crystal	functional	remark	n-SBH [eV]
aluminum phosphide (001) with a Ni$_{3}$Sn$_{4}$ overlayer	ML-r²SCAN with HSE06 band edges	this method failed a lab check	0.81
aluminum nitride (0001) with a Sr$_{5}$Si$_{3}$ overlayer	ML-r²SCAN with HSE06 band edges	this method failed a lab check	1.95